{"formula": "Al2NiSi3", "sg": "Cmmm", "case": "(131) surface", "xc": "ML-r²SCAN", "WF [eV]": 4.40}
{"formula": "a-Si0.86Mg0.14O1.86", "xc": "ML-r2SCAN with HSE06's shift", "remark": "a learned potential made the glass; this method failed a lab check", "predicted Tauc gap [eV]": 6.94}